Surrogate-model predictions

According to ML-estimated r2SCAN+rVV10, Fm-3m LaTe(100) on Fm-3m NiSi2(111) has a work of separation of 1.81 J/m². At the ML-estimated r2SCAN+rVV10 level, Cmc21 ZrGeTe4(010) on Pnma La2TiO5(001) shows a work of separation of 0.66 J/m².